Estimates, from a fitted model

# ML-estimated band gap [eV]; ML-estimated Debye temperature [K]
Ba0.8GdCd1.2InTe5 = 1.30 164
ErBrO = 5.59 230
BaCe0.92Y0.08O3 = 3.91 369
Si2MnCdSb4 = 0.78 215
Pr3NbO7 = 3.65 415
ZnCl1.8Br0.2 = 5.84 181
Sr0.26Ba0.74TiO3 = 3.37 433
Cd3O0.4Fe0.6N0.88 = 0.46 240
GdEuPO = 0.76 278
Sr2YPO6 = 6.11 511
PbTe0.9993Br0.0007 = 0.30 168
Rb3AsW12O40 = 3.14 331
PbZnSeO = 1.96 202
Eu0.99Sm0.01F3 = 4.53 328
I2FeNaO8V2 = 1.48 306
Ba3Bi4S9 = 1.21 206
RbSn2Cl5 [I4/mcm] = 3.96 165
BrHgSe = 2.23 123
La2V3Ag3O12 = 2.53 291
Er2S2Se [Immm] = 2.70 247
Sr2MgH6S6 = 4.00 285
Cs2CuS2(H2O)2 = 2.70 179
Nd0.02In0.98V4Se8 = 0.17 263
KBa4P3O = 1.30 203
Ge2Rh2Pb4Se11 = 0.80 170
GeS0.24Se0.76 = 1.26 229
EuCu6WSe8 = 1.11 199
Li3C3Te3N4 = 2.97 199
FeAg0.25Li0.75Se2 = 0.62 207
Mg0.94Ni0.06S = 3.79 525
BiSb(SCl)2 = 1.94 176
KCl0.12Br0.88 = 7.11 175